Estimated by a model fitted to DFT

compound  space group  case  theory  migration energy [eV]
SiC  P63mc  As migration by the interstitial mechanism, 4H, charge +1  ML-HSE06  2.45